Machine-learning estimates for materials that may not exist:

* BiGaTe (space group Cm), N(Te): ML-r2SCAN+rVV10 with HSE06 band edges (remark: further charges may be stable) acceptor level (0/-) above Ev 0.1 eV
* Nd2LuAlS6O24 (space group P1), O(i): ML-DD-RSH-CAM (remark: further charges may be stable; 4f levels left out) acceptor level (0/-) above Ev 5.2 eV
* TeO2 (space group P212121), Cl(O): ML-r2SCAN with HSE06 band edges (remark: further charges may be stable) acceptor level (0/-) above Ev 3.1 eV
* wurtz-stannite Cu2MnSiS4, N(S): ML-HSE06 (remark: further charges may be stable) acceptor level (0/-) above Ev 0.6 eV
* AgScO2 (space group R-3m), Cl(O): ML-r2SCAN with HSE06 band edges (remark: further charges may be stable) acceptor level (0/-) above Ev 3.2 eV
* SrCaBe4N4 (space group P-3m1), Cu(Be): ML-r2SCAN with HSE06 band edges (remark: further charges may be stable) acceptor level (0/-) above Ev 1.2 eV
* K3GaAs2 (space group C2/c), V(Ga): ML-r2SCAN+rVV10 with HSE06 band edges (remark: further charges may be stable) acceptor level (0/-) above Ev 0.9 eV
* Cu2CdGeSe3S (space group Cm), Cl(S): ML-DD-RSH-CAM (remark: further charges may be stable) acceptor level (0/-) above Ev 1.6 eV
* Nb3Sb2Te5 (space group I-43m), O on Te's site: ML-HSE06 (remark: further charges may be stable) acceptor level (0/-) above Ev 0.9 eV
* BeCd3In2Se4S3 (space group P21), Cd on Se's site: ML-r2SCAN with HSE06 band edges (remark: further charges may be stable) acceptor level (0/-) above Ev 2.1 eV
* Co4Si3O12 (space group I-42d), Ni(Co): ML-r2SCAN with HSE06 band edges (remark: further charges may be stable) acceptor level (0/-) above Ev 2.1 eV
* KLaSiTe4 (space group Ima2), V(La): ML-HSE06 (remark: further charges may be stable) acceptor level (0/-) above Ev 0.5 eV
* YZnPO (space group R-3m), Li(Zn): ML-r2SCAN with HSE06 band edges (remark: further charges may be stable) acceptor level (0/-) above Ev 0.0 eV
* HgPbP14 (space group Pnma), C(P): ML-r2SCAN with HSE06 band edges (remark: further charges may be stable) acceptor level (0/-) above Ev 0.6 eV
* La3ScCu4S8 (space group P1), S(Cu): ML-HSE06 (remark: further charges may be stable) acceptor level (0/-) above Ev 0.6 eV
* CaLaGa3S7 (space group P21), Mg on Ga's site: ML-HSE06 (remark: further charges may be stable) acceptor level (0/-) above Ev 0.7 eV
* TlSrPSe4 (space group P21/m), V(Se): ML-HSE06 (remark: further charges may be stable) acceptor level (0/-) above Ev 1.8 eV
* K4CuIn5Se10 (space group Cc), V(Se): ML-DD-RSH-CAM (remark: further charges may be stable) acceptor level (0/-) above Ev 2.7 eV
* Ba2ScSbO6 (space group C2/m), Ba on Sc's site: ML-HSE06 (remark: further charges may be stable) acceptor level (0/-) above Ev 0.8 eV
* Rb2SBr6 (space group P4/mnc), Br(i): ML-HSE06 (remark: further charges may be stable) acceptor level (0/-) above Ev 1.7 eV
* Na5WSbS8 (space group I-4), Sb(W): ML-DD-RSH-CAM (remark: further charges may be stable) acceptor level (0/-) above Ev 2.0 eV
* ordered InAs0.5P0.5 (space group I-42d), O(P): ML-r2SCAN+rVV10 with HSE06 band edges (remark: further charges may be stable) acceptor level (0/-) above Ev 1.0 eV
* BaSr2O3 (space group Immm), N on O's site: ML-HSE06 (remark: further charges may be stable) acceptor level (0/-) above Ev 2.2 eV
* ordered ZnTe0.75S0.25 (space group P-43m), N(S): ML-r2SCAN+rVV10 with HSE06 band edges (remark: further charges may be stable) acceptor level (0/-) above Ev 0.1 eV